Calculated results with some random noise added

{"compound": "La2O3", "space_group": "P-3m1", "system": "Mo migration by the interstitial mechanism, hexagonal, charge +6", "method": "approximate r2SCAN", "migration enthalpy (within the (0 0 1) plane) [eV]": 1.19}
{"compound": "Al2O3", "system": "Sn(i)^+4, corundum", "method": "approximate r2SCAN", "remark": "1 of the search's elastic bands or relaxations gave no result, which could hide a lower path; In r2SCAN a form with the displaced host atom further from the guest, or the host further rearranged, lies up to 0.4 eV below the lowest compact form", "migration barrier (in all three dimensions) [eV]": 3.96}
{"compound": "SiC", "space_group": "F-43m", "system": "substitutional O on the Si sublattice diffusing with a Si vacancy [0], 3C, unpaired electrons: 2", "method": "approximate r2SCAN", "remark": "The search reached its limit of time before it had tried every likely hop, so a lower path is likelier than usual; In r2SCAN the search met a form with two or more host atoms on other elements' sites, 4.7 eV under the path's top; The r2SCAN search in 128 sites also met a path whose top is at only about 6.1 eV; If the spin changes on the way, to 0 unpaired electrons, the barrier in r2SCAN could be as low as 4.90 eV, or lower if opposite spins part; If the spin changes on the way, to 0 unpaired electrons, the barrier in HSE06 could be as low as 5.23 eV, or lower if opposite spins part; In r2SCAN, in the smaller cell, this record's own spin lies at only 5.03 eV at the highest saddle of the path with 0 unpaired electrons", "migration enthalpy (in all three dimensions) [eV]": 7.19}
{"compound": "rutile TiO2", "system": "Ga interstitial with charge +3", "method": "approximate r2SCAN", "long-range migration barrier (along [0 0 1]) [eV]": 0.13}
{"compound": "germanium", "system": "Li atom at an interstitial site in the +1 charge state", "method": "approximate HSE06", "migration enthalpy (in all three dimensions) [eV]": 0.53}
{"compound": "BeO", "space_group": "P63mc", "system": "interstitial helium diffusion, wurtzite, charge 0", "method": "approximate HSE06", "migration enthalpy (along [0 0 1]) [eV]": 1.76}
{"compound": "ZnS", "space_group": "F-43m", "system": "interstitial Ca atom in charge state +2, zinc-blende", "method": "approximate r2SCAN", "rate-limiting migration barrier (in all three dimensions) [eV]": 0.27}
{"compound": "GaSb", "space_group": "F-43m", "system": "interstitial Pd diffusion, zinc-blende, charge 0", "method": "approximate r2SCAN", "long-range migration barrier (in all three dimensions) [eV]": 1.03}
{"compound": "wurtzite ZnO", "system": "N_O bound to a nearest-neighbour O vacancy in charge state +1", "method": "approximate r2SCAN", "hopping barrier for long-range diffusion (within the (0 0 1) plane) [eV]": 1.32}
{"compound": "Hf0.5Zr0.5O2 in hafnia's polar orthorhombic form, with Hf and Zr in alternate (001) planes", "system": "interstitial Pd atom carrying total charge 0", "method": "approximate r2SCAN", "energy barrier for diffusion (excluding formation) (along [1 0 0]) [eV]": 1}
{"compound": "GaN", "space_group": "P63mc", "system": "vacancy-mediated Mg diffusion, wurtzite, on Ga's site, paired with a vacancy of Ga, charge -4", "method": "approximate r2SCAN", "remark": "The guest and the vacancy have formal charges of one sign, so they may repel, and be kept together only by the definition", "energy barrier for diffusion (excluding formation) (within the (0 0 1) plane) [eV]": 2.49}
{"compound": "In0.5Ga0.5As, with In and Ga in alternate (001) planes (the real alloy is mostly random)", "system": "interstitial Cl with charge -1", "method": "approximate r2SCAN", "remark": "The lowest form's or the saddle's largest moves, in the smaller cell and then in HSE06, add up to over 0.8 Å, so HSE06's value is less sure", "kinetic barrier to long-range diffusion (within the (0 0 1) plane) [eV]": 0.43}